Learned estimates of DFT results for possibly hypothetical materials (not calculations)

| formula | space group | case | method | formation energy of a close antisite pair [eV] |
|---|---|---|---|---|
| In11La3 | Immm | In and La on each other's sites, charge: 0 | ML-r2SCAN | 1.52 |